Estimated by a model fitted to DFT

ML-predicted r2SCAN+rVV10 run on titanium trialuminide (112)/rhodium(III) oxide (010) junction (remark: this method failed a lab check: work of separation) finished: work of separation = 3.89 J/m²
ML-predicted r2SCAN+rVV10 run on Ti8C5(01-15)/Ti2GaN(0001) junction finished: work of separation = 3.92 J/m²